# Properties predicted by machine learning for real and hypothetical materials (not simulated directly)

With ML-r2SCAN with spin–orbit coupling, we obtain for the francium lead fluoride Fr3Pb2F7 (I4/mmm) a r2SCAN gap with the coupling of 2.8 eV. Calculations on Sr3Al2GaSbP4 (Cmmm) with ML-r2SCAN with spin–orbit coupling yield a r2SCAN gap with the coupling of 0.5 eV. With ML-r2SCAN with spin–orbit coupling, we obtain for Y2ZrGeTe6 (C2) a r2SCAN gap with the coupling of 0.6 eV. With ML-r2SCAN with spin–orbit coupling, we obtain for NaLiMgSbF6 (C2/c) a r2SCAN gap with the coupling of 1.9 eV. Calculations on NaAlSiO4 (P213) with ML-r2SCAN with spin–orbit coupling yield a r2SCAN gap with the coupling of 5.4 eV. Calculations on LiZrIrSn intermetallic (F-43m) with ML-r2SCAN with spin–orbit coupling yield a r2SCAN gap with the coupling of 1.6 eV. With ML-r2SCAN with spin–orbit coupling, we obtain for GaPHI (P3m1) a r2SCAN gap with the coupling of 0.9 eV. Calculations on the nickel titanium tin oxide NiTiSnO3 (P2_1/m) with ML-r2SCAN with spin–orbit coupling yield a r2SCAN gap with the coupling of 0.4 eV.